{"formula": "hexagonal Sc2Mo3N6", "sg": "P6_322", "xc": "ML-DFT-r2SCAN", "predicted band gap [eV]": 0.30}